A fitted model's guesses (not first-principles results):

* Y–Al2O3 interface, interfacial oxygen 2 nm⁻²: ML-r2SCAN (remark: a learned potential made the glass; this method failed a lab check) effective work function 3.36 eV